1. Bi2CaGa [P4/nmm, tetragonal]: ML-r2SCAN+rVV10 bulk modulus 41.7 GPa
2. Co2N4PSi [C2, monoclinic]: ML-r2SCANh high-frequency dielectric constant 6.97
3. single-layer PtTe2 contacted by In(101): ML-r2SCAN+rVV10 unrelaxed work of separation W_sep 0.57 J m⁻²
4. TiSb/F-terminated diamond(111) interface: ML-r2SCAN interfacial energy per unit area (γ_int) -4.63 J m⁻²
5. interface between a-B0.6Nb0.4O1.9 and Si: ML-r2SCAN with hybrid band edges (remark: a learned potential made the glass; this method failed a lab check) conduction band discontinuity (B0.6Nb0.4O1.9 relative to Si) 0.70 eV
6. amorphous Hf45Sb39Ga16 oxide: ML-r2SCAN (remark: a learned potential made the glass) DC dielectric constant 15.5
7. Gd2W2O9 [P-1]: ML-HSE06 predicted energy band gap 4.49 eV
8. SeSiZr [Pnma, orthorhombic], neutral Si vacancy, Si-rich conditions: ML-r2SCAN E_f 1.18 eV
9. Zr3Au/InP(001) interface: ML-r2SCAN interfacial energy per unit area (γ_int) -1.02 J m⁻²
10. Ti [P63/mmc, hexagonal], Au as a dilute alloying solute: ML-r2SCAN heat of solution with respect to the pure elemental solute -0.86 eV
11. Ac3LaSi3 [R3c, rhombohedral]: ML-HSEsol predicted energy band gap 0.06 eV
12. Ga2MgN4Si [I-42m, tetragonal]: ML-r2SCAN electronic contribution to the dielectric constant from r2SCAN 4.76
13. Bi5Ni4 [P21/m, monoclinic], (110) slab: ML-r2SCAN+rVV10 WF 4.17 eV
14. WSe2(0001) on top of FeS2(100): ML-r2SCAN+rVV10 with HSE06 band edges E_v(WSe2) - E_v(FeS2) 1.18 eV
15. O6Sb2Ta [C2/m, monoclinic], (20-1) slab: ML-r2SCAN specific surface energy 0.48 J m⁻²
16. Cu3Fe [P63/mmc, hexagonal], neutral Fe vacancy, Fe-rich conditions: ML-r2SCAN E_f 0.89 eV
17. a-Co0.7Ca0.13P0.17: ML-r2SCAN (remark: a learned potential made the glass; the modulus is about 15% above a fully relaxed glass's) elastic modulus 110 GPa
18. MoN/InGaP2(001) interface: ML-r2SCAN with HSE06 band edges (remark: this method failed a lab check) Schottky barrier to the conduction band 0.80 eV
19. O12PbTl4U3 [Im-3m, cubic], (100) slab, from the bulk band edges: ML-HSE06 ionisation energy 5.67 eV
20. melt-quenched amorphous germanium aluminum oxynitride (Al/(Ge+Al) = 0.49, N/(N+O) = 0.3): ML-r2SCAN (remark: a learned potential made the glass) per-atom formation energy -2.05 eV per atom
21. Au [Fm-3m, cubic], Co as a dilute alloying solute: ML-r2SCAN heat of solution with respect to the pure elemental solute 0.64 eV
22. Rb2HgO2(001) on top of LiRhO2(10-14): ML-r2SCAN+rVV10 with HSE06 band edges E_v(Rb2HgO2) - E_v(LiRhO2) -1.13 eV
23. ordered Lu2Mg0.125Zn0.875Au [Fm-3m, cubic]: ML-r2SCAN electrical resistivity at 300 K 66 uOhm cm
24. F4W [P21/c, monoclinic]: ML-r2SCAN+U predicted energy band gap 2.12 eV